Surrogate-model predictions for possibly hypothetical materials (not calculations):

[ML-r2SCAN meta-GGA] tetragonal Fe3Cu4Ni48B9 [I-4m2]: density = 8.8 g/cc